| crystal | symmetry | case | method | remark | result |
|---|---|---|---|---|---|
| monoclinic Y₂BeSi₂ | No. 12 | - | ML-r²SCAN | - | elastic shear modulus 74 GPa |
| AlP0.5625Sb0.4375/AlAs on Ge(110) | - | - | ML-HSE06 + SOC | this method failed a lab check | hole barrier from AlP₀.₅₆₂₅Sb₀.₄₃₇₅ into AlAs 0.58 eV |
| monoclinic Y₂RhGe | No. 11 | (012) slab | ML-r²SCAN | - | workfunction 3.60 eV |
| PtTe₂ on Ge(111) | - | - | ML-r²SCAN | - | interfacial energy γ 0.40 J m⁻² |
| cubic HfTiC | No. 216 | carbon–titanium anti-site defect pair, charge: 0 | ML-r²SCAN | - | antisite pair formation energy (nearby sites) 10.87 eV |
| Ga₁₅As₆₁Se₂₄ glass (at.%) | - | - | an ML model of a learned potential | - | mass density (ρ) 4.66 g/cm3 |
| monoclinic Pd₁₆Be₃ | No. 15 | (001) slab | ML-RPBE | - | workfunction 4.83 eV |
| Fm-3m CdO(100) on I4/mmm Cs2HgO2(001) | - | - | ML-r²SCAN+rVV10 with HSE06 band edges | - | hole barrier from CdO into Cs₂HgO₂ -0.05 eV |
| tetragonal La₂Ir₃Si₄ | No. 140 | - | ML-r²SCAN | - | plasma energy ħω_p 2.78 eV |
| tetragonal Nb₂FeOsSb₂ | No. 122 | - | ML-r²SCAN | - | predicted band gap 0.68 eV |
| CaVPd3 | I4mm | (100) surface | ML-r²SCAN | - | surface formation energy 1.29 J m⁻² |
| Al₂O₃/GaRu interface, with 7 interfacial O atoms per nm² | - | - | ML-r²SCAN | a learned potential made the glass | work of adhesion Wad for rigid separation 2.22 J m⁻² |
| monoclinic Tl₃Y₂BiS₆ | No. 12 | - | ML-HSE | - | predicted band gap 1.59 eV |
| CdTe₀.₁₂₅S₀.₈₇₅/In₀.₅₆₂₅Al₀.₁₈₇₅Ga₀.₂₅As heterojunction (substrate: InP(001)) | - | - | ML-HSE06 + SOC | this method failed a lab check | electron barrier from CdS₀.₈₇₅Te₀.₁₂₅ into In₀.₅₆₂₅Al₀.₁₈₇₅Ga₀.₂₅As 0.10 eV |
| KAgTeS3 | P21/c | S vacancy, in the growth that favours it most | ML-r²SCAN+rVV10 with HSE06 band edges | further charges may be stable | midgap formation energy 0.99 eV |
| GaSb₀.₁₂₅As₀.₈₇₅/In₀.₃₇₅Ga₀.₆₂₅As₀.₄₃₇₅P₀.₅₆₂₅ heterojunction (substrate: Ge(110)) | - | - | ML-HSE06 + SOC | this method failed a lab check | electron barrier from GaAs₀.₈₇₅Sb₀.₁₂₅ into In₀.₃₇₅Ga₀.₆₂₅As₀.₄₃₇₅P₀.₅₆₂₅ 0.01 eV |